Fd-3m YIr2(100) on R-3m CdCN2(11-20), fit 2
functional: ML-r2SCAN+rVV10
dipole potential step across the interface: 0.19 eV